## Si₀.₀₆₂₅Ge₀.₈₄₃₇₅Sn₀.₀₉₃₇₅/Ge₀.₅₉₃₇₅Si₀.₄₀₆₂₅ heterojunction on a (001) Si₀.₇₅Ge₀.₂₅ substrate
ML-HSE06 + spin-orbit coupling results
remark: this method failed a lab check
valence band lineup (Si₀.₀₆₂₅Ge₀.₈₄₃₇₅Sn₀.₀₉₃₇₅ measured from Si₀.₄₀₆₂₅Ge₀.₅₉₃₇₅): 0.6 eV

## amorphous Te48Ge26Lu26 oxide
ML-r2SCAN+rVV10 results
remark: a learned potential made the glass
material density: 6.0 g/cm3

## Au₂Hf₂O₅(100) slab [P2₁/c, No. 14]
ML-r2SCAN results
surface energy: 0.7 J m-2

## MgSe/In₀.₁₈₇₅Al₀.₈₁₂₅As₀.₁₂₅Sb₀.₈₇₅ heterojunction on a (110) GaSb substrate
ML-HSE06 + spin-orbit coupling results
remark: this method failed a lab check
valence band lineup (MgSe measured from In₀.₁₈₇₅Al₀.₈₁₂₅As₀.₁₂₅Sb₀.₈₇₅): -2.2 eV

## V₂CSn [P6₃/mmc, No. 194]
ML-r2SCAN results
electron-phonon resistivity at 300 K: 28 μΩ-cm

## Zr12Zn10Cu5Pt21 [P-3]
ML-r2SCAN, quasi-harmonic to first order results
r2SCAN-calculated average linear thermal expansivity at T = 300 K: 10 ppm/°C

## C₁₀H₁₂INO₆S [P1, No. 1]
ML-r2SCAN+rVV10 results
me*: 7 m_0

## LaGaO3/LaAl0.75Lu0.25O3 on BaTiO3(001)
an ML model of a dielectric-dependent hybrid + spin-orbit coupling results
remark: this method failed a lab check
conduction band lineup (LaAl₀.₇₅Lu₀.₂₅O₃ measured from LaGaO₃): 0.8 eV

## ZnBeAlPN₄ [I-4, No. 82]
ML-r2SCAN results
E_form: -1.0 eV/atom

## TeNp₂O₆ [P2/m, No. 10]
ML-r2SCAN results
effective hole mass: 11 m_0

## Ir₆Zn₅ [Cm, No. 8]
ML-r2SCAN results
E_form: -0.2 eV/atom

## CaFe₃Ge [P4mm, No. 99]
ML-r2SCAN results
shear modulus: 42 GPa

## Ti₇SnO₁₆ [P1, No. 1], T/K = 300
ML-r2SCAN results
lattice thermal conductivity κl in the absence of isotopic disorder: 4 W/m-K

## Ni₇Ga [Fm-3m, No. 225]
ML-r2SCAN results
shear modulus: 96 GPa

## ThOs₄As₁₂ [Im-3, No. 204], T/K = 300
ML-r2SCAN results
lattice thermal conductivity κl in the absence of isotopic disorder: 5 W/m-K

## Cu₄GeS₄(001) slab [P2₁/c, No. 14]
ML-r2SCAN results
E_vac − E_VBM: 5.0 eV